formula & symmetry & method & result \\
\hline
MnYO₃ & C2/c & ML-r2SCAN+U & widest gap in the phonon density of states 0 cm-1 \\
Zn₃Rh₂Ti₃ & P6̄2m & ML-r²SCAN & B/G 2.7 \\
Co₂NiMgO₆ & P1̄ & ML-r2SCAN+U & largest magnetic moment from the spin density integrated over an atomic sphere 1.6 Bohr magnetons \\
Sn₂Ce₂Te₃ & C2/m & ML-r2SCAN+rVV10 shifted to the HSE06 gap & long-wavelength refractive index 3.6 \\